Surrogate-model predictions

hexagonal technetium(10$\bar{1}$1) deposited on cubic cesium lead fluoride (110) by estimated r2SCAN+rVV10 (remark: this method failed a lab check: work of separation) => ideal work of separation 1 J/m2
orthorhombic trinickel boride (010) deposited on face-centered cubic aluminum(110) by estimated r2SCAN+rVV10 => ideal work of separation 4.7 J/m2
Pm-3m LaMg(100) on Pnma SrNbO3(010) by estimated r2SCAN+rVV10 => ideal work of separation 2.9 J/m2
cubic iron(II,III) oxide (100) deposited on hexagonal LaGa$_{2}$(10$\bar{1}$2) by estimated r2SCAN+rVV10 => ideal work of separation 1.8 J/m2
cubic LaPt$_{2}$(100) deposited on tetragonal diplatinum silicide (112) by estimated r2SCAN+rVV10 => ideal work of separation 3.2 J/m2
tetragonal molybdenum monoboride (001) deposited on orthorhombic Te$_{2}$SO$_{7}$(010) by estimated r2SCAN+rVV10 (remark: this method failed a lab check: work of separation) => ideal work of separation 0.7 J/m2
Im-3m Fe(110) on I4/mcm CuAl2(211) by estimated r2SCAN+rVV10 => ideal work of separation 4.1 J/m2
Co2Si-type dinickel germanide (100) deposited on orthorhombic V$_{6}$Si$_{5}$(010) by estimated r2SCAN+rVV10 => ideal work of separation 3.8 J/m2
MgCu2-type HfMo$_{2}$(111) deposited on rhombohedral cadmium chloride (0001) by estimated r2SCAN+rVV10 (remark: this method failed a lab check: work of separation) => ideal work of separation 1.2 J/m2
cerium(111) on a TiSi-ended pentatitanium trisilicide (0001) substrate by estimated r2SCAN+rVV10 (remark: this method has passed no lab check, and failed one on pairs that react) => ideal work of separation 2.7 J/m2
cubic V$_{3}$Sb(100) deposited on face-centered cubic lead(100) by estimated r2SCAN+rVV10 => ideal work of separation 2 J/m2
hexagonal YCu$_{5}$(11$\bar{2}$1) deposited on hexagonal rhenium(10$\bar{1}$1) by estimated r2SCAN+rVV10 => ideal work of separation 3.9 J/m2
cubic ScPt$_{3}$(110) deposited on orthorhombic Sr$_{2}$PdO$_{3}$(001) by estimated r2SCAN+rVV10 (remark: this method failed a lab check: work of separation) => ideal work of separation 1.7 J/m2
cubic cadmium telluride (110) deposited on orthorhombic silver metagermanate (011) by estimated r2SCAN+rVV10 => ideal work of separation 1.2 J/m2
P-3m1 Ni2In3(10-10) on Pm-3m FeNi3(100) by estimated r2SCAN+rVV10 => ideal work of separation 3.5 J/m2
tetragonal diplatinum silicide (112) deposited on rhombohedral lanthanum aluminate (01$\bar{1}$2) by estimated r2SCAN+rVV10 (remark: this method failed a lab check: work of separation) => ideal work of separation 1.8 J/m2